{"compound": "cubic SnIn₄S₄ (111)", "space_group": "Pa3̄, No. 205", "method": "ML-r2SCAN meta-GGA", "VBM depth below vacuum [eV]": 5.75}